Machine-learning estimates, not calculations

Formula; Symmetry; Case; Functional; Result
monoclinic HfO2; -; Ba_Hf–N_i complex; ML-HSE06 hybrid DFT; binding energy (positive if they attract) (Ba_Hf(-2) + N_i(-3) → Ba_Hf–N_i(-5)) -0.73 eV
4H-SiC; -; V_C–K_i complex; ML-predicted HSE06 hybrid DFT; binding energy (positive if they attract) (Fermi level at mid-gap) 0.97 eV
corundum (Al2O3); -; F_i–Li_i complex; ML-estimated HSE06 hybrid DFT; binding energy (positive if they attract) (F_i(+1) + Li_i(+1) → F_i–Li_i(+2)) -0.02 eV
quartz (SiO2); P3_221; P_Si–Li_i complex; ML-HSE06 hybrid DFT; binding energy (positive if they attract) (P_Si(+1) + Li_i(+1) → P_Si–Li_i(+2)) -1.33 eV
monoclinic ZrO2; P2_1/c; W_Zr–Na_i complex; estimated HSE06 hybrid DFT; binding energy (positive if they attract) (W_Zr(+2) + Na_i(+1) → W_Zr–Na_i(+3)) -0.11 eV